Values estimated by a neural network for real and hypothetical materials:

## a-Si–Ta–La–O–N (24 at.% Si, 7 at.% Ta, 5.9 at.% La, 40.4 at.% O and 22.7 at.% N)
ML-r²SCAN results
remark: a learned potential made the glass
estimated bandgap with tail states: 2.7 eV

## cubic Ti4N (space group Pm-3m, No. 221)
ML-r²SCAN results
Drude plasma frequency: 3.2 eV

## monoclinic aluminium tantalate (space group P2/c, No. 13), aluminum self-interstitial (Al_i)
ML-r2SCAN with HSE06 band edges results
remark: further charges may be stable
(0/-) defect level above the top of the valence band: 5.0 eV

## monoclinic C4H12N2O9SU (space group C2/m, No. 12), chromium at the hydrogen position (CrH)
ML-HSE results
remark: further charges may be stable
(+/0) defect level above the top of the valence band: 2.6 eV

## orthorhombic Pd4I3Cl (space group Cmmm, No. 65)
ML-HSE results
estimated band gap: 0.2 eV

## amorphous Hf63Lu37 oxynitride with 18% N
ML-r2SCAN+rVV10 results
remark: a learned potential made the glass
energy of formation: -3.4 eV/atom

## I4_1md NbAs (101)/P-3m1 CaMg2N2 (0001) Schottky contact
ML-r2SCAN+rVV10 with HSE06 band edges results
remark: this method failed a lab check
n-type Schottky barrier: 1.9 eV

## amorphous La73Si15Sr12 oxide
ML-r²SCAN results
remark: a learned potential made the glass
estimated bandgap with tail states: 3.9 eV

## cubic indium(III) arsenide(110) slab (space group F-43m, No. 216)
an ML model of the study of adsorption in HSE06+D4 (starting from r2SCAN's structures) results
E_ads(O) from HSE06+D4: 1.5 eV

## triclinic Ba2Ra2Ti3O10 (space group P-1, No. 2)
ML-HSE results
estimated band gap: 3.8 eV

## hexagonal Hf6Fe9Ni4P8 (space group P-62m, No. 189)
ML-r²SCAN results
estimated band gap: 0.0 eV

## Ba3Ag4As4 (space group P4/m)
ML-r²SCAN results
Drude plasma frequency: 1.6 eV

## triclinic Nb2S2O11 (space group P-1, No. 2), neutral oxygen vacancy (VO), μ_O at the O-rich limit
ML-r²SCAN results
formation enthalpy: 2.2 eV

## cubic Ba2TaMoO6 (space group Fm-3m, No. 225)
ML-r2SCAN+U results
m_h*: 1.7 m₀

## tetragonal Rh15Pd2Sn (space group P4/mmm, No. 123)
ML-r²SCAN results
estimated band gap: 0.0 eV

## BiAl0.5Sc0.5O3/CaHf0.75Ti0.25O3 on SrTiO3(001)
an ML model of a dielectric-dependent hybrid with spin–orbit coupling results
remark: this method failed a lab check
VBM of BiAl0.5Sc0.5O3 relative to CaHf0.75Ti0.25O3: 1.1 eV

## orthorhombic Ag5Cu (space group Cmmm, No. 65)
ML-r²SCAN results
G: 30 GPa

## Au3SnC (space group I4mm)
ML-r²SCAN results
estimated band gap: 0.0 eV

## NbIr on AlP (110)
ML-r2SCAN with HSE06 band edges results
remark: this method failed a lab check
n-type Schottky barrier: 0.6 eV

## orthorhombic Ba3In2P4(101) slab (space group Pnma, No. 62)
ML-r²SCAN results
ionization potential (IP): 3.1 eV

## hexagonal Ba4O3Si5 (space group P-6m2, No. 187)
ML-r²SCAN results
G: 35 GPa

## rhombohedral Y13ThGe7Se7(3-1-24) slab (space group R3, No. 146)
ML-RPBE results
E_ads of OH (RPBE): -1.2 eV

## rhombohedral Ca4ScBiNb2O12 (space group R3, No. 146)
ML-r²SCAN results
incompressibility: 137 GPa

## tetragonal Zr2Mo3(107) slab (space group I4/mmm, No. 139)
ML-r²SCAN results
γ_surf: 2.3 J m-2

## Zr6TlIn6C9Sb2 (space group P-3m1)
ML-r²SCAN results
estimated band gap: 0.0 eV

## R-3m Y2C(0001) on P21/m Al6Si5(001)
ML-r2SCAN+rVV10 results
remark: this method failed a lab check
work per unit area to separate the interface into two free surfaces: 2.5 J m-2

## crystalline HfWC2 gate electrode on amorphous ZrO2
ML-r²SCAN results
remark: a learned potential made the glass
unrelaxed work of separation: 2.2 J m-2

## monoclinic Rb2BaGeTe4 (space group Pm, No. 6)
ML-r2SCAN+rVV10 results
incompressibility: 17 GPa

## amorphous SiO2/HfO2 with an oxide layer of 75% Ho and 25% Nb
ML-r²SCAN results
remark: a learned potential made the glass; this method failed a lab check; the HfO2 is largely crystalline
threshold voltage shift: -0.23 V

## tetragonal cobalt(II) selenide(203) slab (space group P4_2/mmc, No. 131)
ML-r2SCAN+rVV10 results
γ_surf: 0.5 J m-2

## orthorhombic Cs2NaTaSe4(021) slab (space group Fddd, No. 70)
ML-r2SCAN+rVV10 results
ionization potential (IP): 4.5 eV

## W2GeAs3 (space group P-6)
ML-r²SCAN results
electron-phonon resistivity at 300 K: 53 μΩ·cm